# Surrogate-model predictions

We ran ML-r2SCAN on InO6ReSr (001) (P2_1, no. 4) and found that its valence band maximum below the vacuum level is 6.2 eV.
We ran ML-r2SCAN+rVV10 on As2BaO4 (110) (Pnnm, no. 58) and found that its valence band maximum below the vacuum level is 5.5 eV.
We ran ML-r2SCAN on Al2GaP3 (110) (Cmc2_1, no. 36) and found that its valence band maximum below the vacuum level is 5.9 eV.
We ran ML-r2SCAN on As3C8N20PZn4 (001) (Pc, no. 7) and found that its valence band maximum below the vacuum level is 6.2 eV.
We ran ML-r2SCAN on the (10-3) surface of B4H10 (P21/c) and found that its valence band maximum below the vacuum level is 7.9 eV.
When the (001) surface of AcSbSe3 (P2/m) is calculated with ML-r2SCAN+rVV10, the valence band maximum below the vacuum level is 5.6 eV.
When O6P2Sr (001) (Pnma, no. 62) is calculated with ML-r2SCAN, the valence band maximum below the vacuum level is 7.3 eV.
When HgK2O2 (110) (I4/mmm, no. 139) is calculated with ML-r2SCAN, the valence band maximum below the vacuum level is 4.3 eV.
When Ca8F8O32PSr8V7 (100) (C2, no. 5) is calculated with ML-r2SCAN, the valence band maximum below the vacuum level is 6.0 eV.
We ran ML-r2SCAN on Al3Mg2Mn2Rh5Se16 (001) (P2/m, no. 10) and found that its valence band maximum below the vacuum level is 5.4 eV.
We ran ML-PBEsol on BCd2FO3 (210) (Pnma, no. 62) and found that its valence band maximum below the vacuum level is 6.1 eV.
We ran ML-r2SCAN on O8Sn3Zn2 (100) (C2/m, no. 12) and found that its valence band maximum below the vacuum level is 7.1 eV.
When Ag2MoPdS4 (100) (P-42m, no. 111) is calculated with ML-r2SCAN, the valence band maximum below the vacuum level is 4.5 eV.
We ran ML-r2SCAN on Al5S12Y3 (110) (Ia-3d, no. 230) and found that its valence band maximum below the vacuum level is 6.1 eV.
When the (100) surface of FrK3Se2 (Pmc21) is calculated with ML-r2SCAN, the valence band maximum below the vacuum level is 2.7 eV.
When Mg2O7Ta2 (110) (C2/m, no. 12) is calculated with ML-r2SCAN, the valence band maximum below the vacuum level is 7.7 eV.
We ran ML-r2SCAN on HgRb2SnTe4 (001) (I-42m, no. 121) and found that its valence band maximum below the vacuum level is 4.2 eV.
When the (510) surface of Li10Mg3Be7N10 (C222) is calculated with ML-r2SCAN, the valence band maximum below the vacuum level is 3.4 eV.
We ran ML-r2SCAN+rVV10 on the (100) surface of Ca2SnS4 (P21/m) and found that its valence band maximum below the vacuum level is 6.2 eV.
We ran ML-r2SCAN+rVV10 on BLiSe2 (111) (Pcca, no. 54) and found that its valence band maximum below the vacuum level is 5.4 eV.
When AlBH4N2O2 (101) (Pmmn, no. 59) is calculated with ML-r2SCAN, the valence band maximum below the vacuum level is 5.9 eV.
When half-Heusler HfOsTe (211) is calculated with ML-r2SCAN, the valence band maximum below the vacuum level is 3.8 eV.
We ran ML-r2SCAN+rVV10 on Cl2Cs2In2PdTe2 (010) (Pbam, no. 55) and found that its valence band maximum below the vacuum level is 3.3 eV.
We ran ML-r2SCAN+U+rVV10 on CsK2O8P2Sc (0001) (P-3m1, no. 164) and found that its valence band maximum below the vacuum level is 5.5 eV.
When S3Sr (120) (Aea2, no. 41) is calculated with ML-r2SCAN, the valence band maximum below the vacuum level is 4.6 eV.
We ran ML-r2SCAN+rVV10 on B2CaGeO6 (100) (C2/c, no. 15) and found that its valence band maximum below the vacuum level is 7.0 eV.
When Co2MnMoO6 (311) (Fm-3m, no. 225) is calculated with ML-r2SCAN, the valence band maximum below the vacuum level is 5.1 eV.
When the (11-20) surface of AlBAs2 (R3m) is calculated with ML-r2SCAN, the valence band maximum below the vacuum level is 5.2 eV.
When the (110) surface of KNbO3 (Pmc21) is calculated with ML-r2SCAN, the valence band maximum below the vacuum level is 6.4 eV.
We ran ML-r2SCAN on Bi2O9Te2 (001) (C2, no. 5) and found that its valence band maximum below the vacuum level is 6.5 eV.
We ran ML-r2SCAN on GeSe2Sn (110) (P2_1/c, no. 14) and found that its valence band maximum below the vacuum level is 5.0 eV.
When CaO6TeTi (210) (Pna2_1, no. 33) is calculated with ML-r2SCAN, the valence band maximum below the vacuum level is 6.8 eV.